Rough figures, taken from calculations and perturbed at random

When the Sc_Hf–W_Hf pair in monoclinic HfO₂ is calculated with approximate HSE, the binding energy (isolated defects minus complex) for Sc_Hf⁰ + W_Hf²⁺ -> (Sc_Hf–W_Hf)²⁺ is -0.34 eV.